Output of a DFT surrogate for possibly hypothetical materials (not simulated directly).

SnPt₂Ge₂ (P6₃/mmc, no. 194) by ML-r²SCAN → modulus of elasticity in shear 38.2 GPa
RuRh5Pt2 (I4/mmm) by ML-r²SCAN → modulus of elasticity in shear 148 GPa
K₂FrAs (P3̄m1, no. 164) by ML-r²SCAN+rVV10 → modulus of elasticity in shear 6.8 GPa
NiBi₂CO₆ (Fddd, no. 70) by ML-r²SCAN+U → modulus of elasticity in shear 39.6 GPa
CuCa₂O₂I₂ (I4/mmm, no. 139) by ML-r²SCAN+rVV10 → modulus of elasticity in shear 25.1 GPa
Rh₃Pt₃NiCo (I4̄m2, no. 119) by ML-r²SCAN → modulus of elasticity in shear 113 GPa
RbMgAlS3 (Cmcm) by ML-r²SCAN+rVV10 → modulus of elasticity in shear 19.6 GPa
Mn3Ni5 (Cmmm) by ML-r²SCAN → modulus of elasticity in shear 92 GPa
Pd₄BaGe₂ (Cmmm, no. 65) by ML-r²SCAN → modulus of elasticity in shear 29.5 GPa
InRh₃V₂ (P4/mmm, no. 123) by ML-r²SCAN → modulus of elasticity in shear 88 GPa
Pd₅Zn₆Mn₂MgLa₈ (Pmm2, no. 25) by ML-r²SCAN → modulus of elasticity in shear 20.6 GPa
TaTeRuRhSe5 (Imm2) by ML-r²SCAN → modulus of elasticity in shear 32.7 GPa
AgCoF3 (R-3c) by ML-r²SCAN+U → modulus of elasticity in shear 23.0 GPa
Pd₂Co₂U₃ (I4/mmm, no. 139) by ML-r²SCAN → modulus of elasticity in shear 35.4 GPa
RuCo₈Si₂₃ (P4/mmm, no. 123) by ML-r²SCAN → modulus of elasticity in shear 64 GPa
PdIr2 (P-3m1) by ML-r²SCAN+rVV10 → modulus of elasticity in shear 158 GPa